Approximate values from a learned model:

Calculations on Li3CoIn3O8 (P-1) with ML-r²SCAN yield an incompressibility of 109 GPa.
Calculations on Mg2Ta8AlVCo5 (I4/mmm) with ML-r²SCAN yield an incompressibility of 159 GPa.
Calculations on Ba2Sn2Ge3O12 (P212121) with ML-r²SCAN yield an incompressibility of 84 GPa.
Calculations on Mg2(BO3)(OH) (Ama2) with ML-r²SCAN+rVV10 yield an incompressibility of 78 GPa.
With ML-r²SCAN, we obtain for Zr4WRu5 (P4/mmm) an incompressibility of 209 GPa.
With ML-r²SCAN+rVV10, we obtain for AuSc2Te4 (R-3m) an incompressibility of 38.4 GPa.
With ML-r²SCAN+D4, we obtain for La3BiO4Cl4 (Amm2) an incompressibility of 74 GPa.
Calculations on Na2CdF4 (Pbam) with ML-r²SCAN+rVV10 yield an incompressibility of 58 GPa.
Calculations on Pb8ZrTi15O48 (Cm) with ML-r²SCAN yield an incompressibility of 161 GPa.
Calculations on Ce2AlTl2Ag3Br16 (R-3) with ML-r²SCAN+rVV10 yield an incompressibility of 19.4 GPa.
Calculations on SiGaTe2 (I4/mcm) with ML-r²SCAN+rVV10 yield an incompressibility of 28.2 GPa.
Calculations on Y3Ag (R-3m) with ML-r²SCAN+rVV10 yield an incompressibility of 50.6 GPa.
With ML-r²SCAN, we obtain for Ag3Si (I4/mmm) an incompressibility of 109 GPa.
With ML-r²SCAN, we obtain for La2CuGa3 (Fmmm) an incompressibility of 70 GPa.
Calculations on Ca2ZnNi2 (Cmmm) with ML-r²SCAN yield an incompressibility of 56 GPa.
With ML-r²SCAN, we obtain for Ti7Ta2Sn2C6As2 (P2/m) an incompressibility of 152 GPa.